Crystal  Symmetry  Case  Functional  Result
rhombohedral K2Mn3Ag4Hg3Te10  R3m  -  ML-r²SCAN+rVV10  R(550 nm) 29.2 %
Pm-3m ThTe (100)/Fd-3m Si (111) interface  -  -  ML-r²SCAN+rVV10  minimum distance across the interface d_min 2.84 Å
AlHf3N5  R3  -  ML-r²SCAN  volume per atom 12.1 Å³ per atom
Sc3Rh2Hf9  Immm  -  ML-r²SCAN  imaginary dielectric function ε_2 (interband only) at 1.25 eV 30.4
orthorhombic Ir3Pt  Pmm2  -  ML-r²SCAN  imaginary part of the dielectric function at 633 nm 35.6
orthorhombic Y2Nb4CoPt4Rh  Amm2  -  ML-r²SCAN  cohesive energy with SOC 6.04 eV atom⁻¹
triclinic HgGe2O5  P-1  at 300 K  ML-r²SCAN  frequency below which phonons contribute 50% of κ_L 63.8 cm-1
trigonal CsK3CeBr6Cl2  P-31c  -  ML-r²SCAN+rVV10 shifted to the HSE06 gap  long-wavelength refractive index 1.70
cubic ScNiRuIn  F-43m  -  ML-r²SCAN  degree of spin polarization of the current 13 %
orthorhombic AgAu2MoSe4  I222  -  ML-r²SCAN+rVV10  dip reflectivity R_dip 29.0 %
orthorhombic CeZnH5  Imm2  -  ML-r²SCAN  R(550 nm) 21.5 %
rhombohedral Nb2Be3Zn  R-3m  -  ML-r²SCAN+rVV10  E 293 GPa